BaCaMo2O8 (I-4m2)
functional: ML-DFT (r2SCAN)
effective mass (holes): 4 m_0

monoclinic Cs7Rb14H15Se3 (Cc)
functional: ML-r2SCAN+rVV10
effective mass (holes): 6 m_0

Ag2MoO4 (Pnma)
functional: ML-DFT (r2SCAN)
effective mass (holes): 3 m_0

C6H18I2N2O2Zn (P21)
functional: ML-r2SCAN+rVV10
effective mass (holes): 6 m_0

rhombohedral Cs2UTl2Ag4Se6 (R-3m)
functional: ML-r2SCAN+rVV10
effective mass (holes): 1.7 m_0

monoclinic K3Rb3Np2O8 (P2/c)
functional: ML-DFT (r2SCAN)
effective mass (holes): 25 m_0

monoclinic CsLaGeSe4 (P21)
functional: ML-HSE06 with spin-orbit coupling where it matters, averaged at 300 K
⟨m_h*⟩ (HSE06): 0.9 m_0

Ba7Sn(BO3)6 (R-3)
functional: ML-DFT (r2SCAN)
effective mass (holes): 15 m_0

monoclinic Rb3Ac2BiS6 (C2/m)
functional: ML-r2SCAN+rVV10
effective mass (holes): 3 m_0

triclinic W16H14CdN6S4 (P-1)
functional: ML-r2SCAN+rVV10
effective mass (holes): 3 m_0

monoclinic C2H4CdIN5 (P21/c)
functional: ML-r2SCAN+rVV10
effective mass (holes): 4 m_0

rhombohedral K2SrNb6Cl18 (R-3)
functional: ML-DFT (r2SCAN)
effective mass (holes): 8 m_0

monoclinic Tl2CuVSe4 (C2)
functional: ML-r2SCAN+rVV10
effective mass (holes): 1.1 m_0

triclinic LuMnH25C21N3O9 (P1)
functional: ML-r2SCAN+rVV10
effective mass (holes): 25 m_0

monoclinic C17H17NO (P21)
functional: ML-r2SCAN+rVV10
effective mass (holes): 9 m_0

monoclinic KPrSiSe4 (P21)
functional: ML-r2SCAN+rVV10
effective mass (holes): 0.9 m_0